{"compound": "C₂₄H₃₀N₆O₆S₄", "space_group": "P-1", "method": "ML-r2SCAN+rVV10", "elastic modulus c11 [GPa]": 20}
{"compound": "KNp6O18", "space_group": "P1", "method": "ML-r2SCAN+U", "elastic modulus c11 [GPa]": 116}
{"compound": "Y₃Ag₄MnS₈ (yttrium silver manganese sulfide)", "space_group": "C2/m", "method": "ML-r²SCAN", "elastic modulus c11 [GPa]": 96}
{"compound": "Ti-Zn-Bi compound Ti₆ZnBi₂", "space_group": "Pmma", "method": "ML-r²SCAN", "elastic modulus c11 [GPa]": 167}
{"compound": "YHg₃Si (yttrium mercury silicide)", "space_group": "I4mm", "method": "ML-r²SCAN", "elastic modulus c11 [GPa]": 102}
{"compound": "Hf₂RhCu₄Si₄ (hafnium rhodium copper silicide)", "space_group": "Immm", "method": "ML-r²SCAN", "elastic modulus c11 [GPa]": 276}
{"compound": "Ti-Co-Ni compound Ti₆CoNi", "space_group": "I4/mmm", "method": "ML-r²SCAN", "elastic modulus c11 [GPa]": 201}
{"compound": "La-Pd-Ag compound La₂PdAg₂", "space_group": "Amm2", "method": "ML-r²SCAN", "elastic modulus c11 [GPa]": 85}
{"compound": "Cd1 In8 N6 S10 Se2", "space_group": "P2₁/c", "method": "ML-r2SCAN+rVV10", "elastic modulus c11 [GPa]": 100}
{"compound": "Ni₇Ge₃ (nickel germanide)", "space_group": "C2/m", "method": "ML-r²SCAN", "elastic modulus c11 [GPa]": 289}
{"compound": "Ti-Sn-In compound TiSnIn₆", "space_group": "P4/mmm", "method": "ML-r²SCAN", "elastic modulus c11 [GPa]": 78}
{"compound": "Y-Sr-Mn-Bi compound YSrMnBi", "space_group": "F-43m", "method": "ML-r2SCAN+rVV10", "elastic modulus c11 [GPa]": 70}
{"compound": "PbBi₆PtBr₁₂ (lead bismuth platinum bromide)", "space_group": "R-3", "method": "ML-r2SCAN+rVV10", "elastic modulus c11 [GPa]": 31}
{"compound": "CoZn₂Si (cobalt zinc silicide)", "space_group": "F-43m", "method": "ML-r²SCAN", "elastic modulus c11 [GPa]": 207}
{"compound": "Pt2ZnAl2Si", "space_group": "P-4m2", "method": "ML-r²SCAN", "elastic modulus c11 [GPa]": 188}
{"compound": "Nb-Ni-Pt compound Nb₆NiPt", "space_group": "Pm-3", "method": "ML-r²SCAN", "elastic modulus c11 [GPa]": 396}